Machine-learning estimates, not calculations

| Crystal | Space group | System | Method | Remark | (-3/-2) level relative to the valence band maximum [eV] |
|---|---|---|---|---|---|
| HfO2 | Pca2_1, No. 29 | (H_{i}–Hf_{i}) defect complex | surrogate HSE06 hybrid DFT | shallow levels aren't counted | 5.38 |